A fitted model's guesses (not calculations)

compound & space group & case & method & remark & (0/−) CTL above the VBM [eV] \\
\hline
AgNiVO4 & P4_122 & O_{i} & ML-HSE06 & further charges may be stable & 1.67 \\
CaMoO4 & P2_1/c & H_{i} & ML-DD-RSH-CAM & further charges may be stable & 6.58 \\
CuGaSe2 & I-42d & V_{Cu} & ML-HSE06 & further charges may be stable & 0.04 \\
Ba4Nb2TeO12 & R3m & Bi on O's site & ML-DD-RSH-CAM & further charges may be stable & 3.65 \\
Mg2CdZn2Te5 & I-4m2 & N_{Te} & ML-DD-RSH-CAM & further charges may be stable & 0.15 \\
Ba2SrAs4 & Fdd2 & O on As's site & ML-HSE06 & further charges may be stable & 0.66 \\
OsTe2 & Pnnm & Sb on Te's site & ML-DD-RSH-CAM & further charges may be stable & 0.00 \\
columbite CdNb2O6 & - & Nb_{Cd} & ML-r2SCAN with HSE06 band edges & further charges may be stable & 4.21 \\
Sr2GaSiP & P2_1/m & Ti_{Si} & ML-r2SCAN+rVV10 with HSE06 band edges & further charges may be stable & 0.37 \\
LaTa3O9 & C2/m & N_{O} & ML-r2SCAN with HSE06 band edges & further charges may be stable & 1.60 \\
Cu2MgSiSeS3 & Cm & C_{S} & ML-HSE06 & further charges may be stable & 0.88 \\
Ga4GeSb2Te & I-42m & Al on Ge's site & ML-r2SCAN+rVV10 with HSE06 band edges & further charges may be stable & 0.00 \\